Machine-learning estimates, not calculations

Calculations on the Ga_Si-K_Si complex in zinc-blende SiGe (space group F-43m) (an ordered alloy) with ML-HSE06 yield a complex binding energy, Ga_Si(-1) + K_Si(-1) → Ga_Si–K_Si(-2) of -0.05 eV.